Formula	Symmetry	Case	Functional	Remark	Result
orthorhombic cesium phosphide (Cs₂P₃)	Fmmm	-	ML-r2SCAN+rVV10	-	mean electron effective mass 0.76 m_e
InRuO3	R3c	neutral Ru vacancy, Ru-rich	ML-r2SCAN meta-GGA	-	formation energy 0.63 eV
Hf2Mg6Si3P3Rh20	C2/c	-	ML-r2SCAN meta-GGA	-	mean linear thermal expansion at 300 K 9.1 ppm/K
amorphous B₀.₉Tm₀.₁O₁.₅ gate dielectric on InGaAs₂	-	-	ML-r2SCAN with hybrid band edges	a learned potential made the glass; this method failed a lab check; 4f levels left out	electron barrier 4.76 eV
a-Ga₁₅Si₂₄As₁₇S₄₄	-	-	an ML model of a learned potential	-	density 2.83 g/cm³
triclinic Ce1 F3 N1 O7 V3	P1	-	ML-r2SCAN+U	without LO-TO splitting	highest zone-center phonon frequency 1403 cm-1
a-(P₂O₅)₀.₃₉₉(BaO)₀.₆₀₁	-	-	ML-r2SCAN+rVV10	a learned potential made the glass	density 4.11 g/cm³
orthorhombic CdP₂	-	O-for-P substitution	ML-r2SCAN with HSE06 band edges	further charges may be stable	transition level above valence band (+1/0) 1.03 eV
VAgOsOF6	P2	-	ML-r2SCAN+rVV10	-	bulk modulus 60 GPa
monoclinic copper molybdenum ruthenium oxide (CuMo₄Ru₂O₁₃)	P2₁/c	-	ML-r2SCAN+U+rVV10	-	formation energy -1.63 eV/atom
amorphous Nb67In33 oxide	-	-	ML-r2SCAN+rVV10	a learned potential made the glass	formation energy -2.59 eV/atom
tetragonal Fe₂Rh₅Ag intermetallic	I4/mmm	-	ML-r2SCAN meta-GGA	-	plasma frequency 4.51 eV